# Approximate values from a learned model for known or invented materials

With ML-r2SCAN+rVV10, we obtain for C20H10Br2As2 (Pmm2) an electron effective mass of 2.35 electron masses.